- orthorhombic perovskite-type CaZrO3(001) covered by Au(111): ML-r2SCAN+rVV10 with HSE06 band edges n-type barrier height 2.66 eV
- HfO2(100) (polar orthorhombic hafnia type) covered by Co(0001): ML-r2SCAN+rVV10 with HSE06 band edges n-type barrier height 2.08 eV
- antifluorite-type Li2O(111) covered by Ir(111): ML-r2SCAN+rVV10 with HSE06 band edges n-type barrier height 5.47 eV
- Na(110) on AlPO4(10−12) (berlinite structure): ML-r2SCAN+rVV10 with HSE06 band edges n-type barrier height 1.50 eV
- Cu(001) on LiF(110) (rock salt structure): ML-r2SCAN+rVV10 with HSE06 band edges n-type barrier height 5.94 eV
- Si3N4(0001) (α-silicon nitride type) covered by CuZn(110): ML-r2SCAN+rVV10 with HSE06 band edges n-type barrier height 3.96 eV
- sinoite-type Si2N2O(010) covered by Cu3Au(111): ML-r2SCAN+rVV10 with HSE06 band edges n-type barrier height 4.37 eV
- Ca-ended orthorhombic perovskite-type CaZrO3(010) covered by Cu(111): ML-r2SCAN+rVV10 with HSE06 band edges n-type barrier height 2.15 eV